Neural-network predictions for possibly hypothetical materials.

Calculations on Mn9Sn4B3Mo2 [Cmcm] with ML-DFT (r2SCAN) yield a heat of formation of -0.10 eV atom⁻¹.
Calculations on InSc3O [Pm-3m] with ML-r2SCAN+rVV10 yield a heat of formation of -1.67 eV atom⁻¹.
With ML-DFT (r2SCAN), we obtain for WSn2BaO6 [R-3] a heat of formation of -2.12 eV atom⁻¹.
With ML-DFT (r2SCAN), we obtain for Al3Re3Sn2Ge [P4/nmm] a heat of formation of -0.07 eV atom⁻¹.